Rough figures, taken from calculations and perturbed at random

Substitutional B on the Si sublattice next to N substituting for O in sinoite (Si2N2O) was studied in approximate HSE06, where its ε(+2/+1) − E_V equals 0.85 eV.
Within approximate HSE06, a nearest-neighbor pair of a titanium atom occupying a hafnium site and substitutional magnesium on the hafnium sublattice in monoclinic HfO2 in P21/c (remark: Mg_Hf–Ti_Hf(-4) may not be converged) is found to have a -3/-4 charge-state transition energy above the VBM of 6.04 eV.
Within approximate HSE06, a complex of an Al_La substitution and a vacant La site in hexagonal La2O3 (remark: the host may rearrange around Al_La–v_La(0); the host may rearrange around Al_La–v_La(-1); Al_La–v_La can rearrange into a lower defect) is found to have a 0/-1 level relative to the VBM of 1.26 eV.
F substituting for O in periclase (MgO) was studied in approximate HSE06 (remark: at or just beyond a band edge in HSE06), where its transition level for +1/-1 relative to the VBM equals 6.52 eV.
Within approximate HSE06, carbon replacing a phosphorus atom beside carbon at a phosphorus site in zinc-blende InP is found to have a transition level above valence band (+2/-2) of 0.99 eV.
A Pt_Si substitution next to a C atom at an interstitial site in diamond cubic Si in Fd-3m was studied in approximate HSE06 (remark: Pt_Si–C_i(0) can rearrange into a lower defect; the host may rearrange around Pt_Si–C_i(0); Pt_Si–C_i can rearrange into a lower defect), where its location of ε(0/-1) above the valence band edge equals 0.89 eV.
A vacancy on the O site in ZrSiO4 in I41/amd was studied in approximate HSE06, where its ε(0/-1) − E_V equals 5.95 eV.
Al replacing a Si atom paired with C substituting for O in α-quartz SiO2 was studied in approximate HSE06 (remark: Al_Si–C_O(0) has rearranged away from the named sites), where its transition level above valence band (+1/0) equals 3.34 eV.